Values estimated by a neural network for real and hypothetical materials (not calculations):

When Mo and Cu on each other's sites in Ba2CuMoO6 (P63) (charge: 0) is calculated with ML-r²SCAN+U, the energy cost of swapping two nearby atoms is 2.6 eV.
When a single Ni ↔ Ru site swap in orthorhombic Ni3Ru2 (Cmcm) (charge: 0) is calculated with ML-r2SCAN, the energy cost of swapping two nearby atoms is -0.1 eV.
When a single Al ↔ Sn site swap in orthorhombic Fe4SnAl3 (Pmmm) (charge: 0) is calculated with ML-r2SCAN, the energy cost of swapping two nearby atoms is -0.1 eV.
We ran ML-r2SCAN on a single Ta ↔ Ti site swap in monoclinic Ti3Ta2C4 (C2/m) (charge: 0) and found that its energy cost of swapping two nearby atoms is 0.1 eV.
When a single Mn ↔ Tb site swap in hexagonal Tb5Sc4Mn21P12Ru6 (P-62m) (charge: 0) is calculated with ML-r2SCAN, the energy cost of swapping two nearby atoms is 1.8 eV.
We ran ML-r2SCAN on a single Ag ↔ Li site swap in orthorhombic AgLi2AsS4 (Pmn21) (charge: 0) and found that its energy cost of swapping two nearby atoms is 0.2 eV.
When a single C ↔ P site swap in Nb2CP MAX phase (charge: 0) is calculated with ML-r2SCAN, the energy cost of swapping two nearby atoms is 3.3 eV.
We ran ML-r²SCAN+rVV10 on Al and S on each other's sites in AuAlSeS (R3m) (charge: 0) and found that its energy cost of swapping two nearby atoms is 7.3 eV.
When a single U ↔ Ga site swap in orthorhombic U3Ga2 (Pnma) (charge: 0) is calculated with ML-r2SCAN, the energy cost of swapping two nearby atoms is 1.6 eV.
When a single Mg ↔ Ge site swap in olivine magnesium orthogermanate (charge: 0) is calculated with ML-r2SCAN, the energy cost of swapping two nearby atoms is 3.4 eV.
We ran ML-r2SCAN on a single In ↔ Ni site swap in cubic NiIn3 (Pm-3m) (charge: 0) and found that its energy cost of swapping two nearby atoms is 1.6 eV.
We ran ML-r2SCAN on a single Pt ↔ Sc site swap in tetragonal ScPt2 (I4/mmm) (charge: 0) and found that its energy cost of swapping two nearby atoms is 3.0 eV.
We ran ML-r2SCAN on a single K ↔ Ta site swap in monoclinic KTa3O8 (C2/c) (charge: 0) and found that its energy cost of swapping two nearby atoms is 5.2 eV.
We ran ML-r2SCAN on F and O on each other's sites in Sn3(AsO4)F3 (R3) (charge: 0) and found that its energy cost of swapping two nearby atoms is 1.2 eV.
When a single O ↔ Li site swap in monoclinic LiSrBiMoO6 (P21) (charge: 0) is calculated with ML-r2SCAN, the energy cost of swapping two nearby atoms is 2.5 eV.
We ran ML-r2SCAN on a single Ca ↔ Ge site swap in orthorhombic calcium orthogermanate (Pbam) (charge: 0) and found that its energy cost of swapping two nearby atoms is 2.1 eV.
When a single Ca ↔ Ge site swap in triclinic CaGe2O5 (charge: 0) is calculated with ML-r2SCAN, the energy cost of swapping two nearby atoms is 4.6 eV.
We ran ML-r2SCAN on N and Cr on each other's sites in CrN (P-6m2) (charge: 0) and found that its energy cost of swapping two nearby atoms is 10.0 eV.
When a single Re ↔ Ca site swap in orthorhombic CaReO4 (Pbcn) (charge: 0) is calculated with ML-r²SCAN+U, the energy cost of swapping two nearby atoms is 4.7 eV.
When a single C ↔ H site swap in monoclinic C3H6N4O5 (P21/c) (charge: 0) is calculated with ML-r2SCAN, the energy cost of swapping two nearby atoms is 1.1 eV.
We ran ML-r2SCAN on a single B ↔ Ta site swap in tetragonal Ta3B2 (P4/mbm) (charge: 0) and found that its energy cost of swapping two nearby atoms is 10.2 eV.
When a single Ge ↔ W site swap in tetragonal Ge2WO6 (P42/mnm) (charge: 0) is calculated with ML-r²SCAN+U, the energy cost of swapping two nearby atoms is 0.5 eV.
We ran ML-r2SCAN on a single Mg ↔ Pd site swap in orthorhombic MgPd2 (Pnma) (charge: 0) and found that its energy cost of swapping two nearby atoms is 0.9 eV.
When a single V ↔ Ti site swap in orthorhombic TiVTe (Pnma) (charge: 0) is calculated with ML-r2SCAN, the energy cost of swapping two nearby atoms is 0.8 eV.